ML-r2SCAN+rVV10 gives Nb-terminated Nb2AlC(0001) with an Ag(111) overlayer (remark: this method failed a lab check) a work of separation of 3.32 J/m2. ML-r2SCAN+rVV10 predicts that NbB(111) with a Pd(001) overlayer (remark: this method failed a lab check) has a work of separation of 4.60 J/m2. ML-r2SCAN+rVV10 predicts that Pd(001) on TiC(001) (rock salt structure) (remark: this method failed a lab check) has a work of separation of 3.29 J/m2. ML-r2SCAN+rVV10 predicts that Pd2Si(10−11) with a Rh(001) overlayer (remark: this method failed a lab check) has a work of separation of 3.75 J/m2.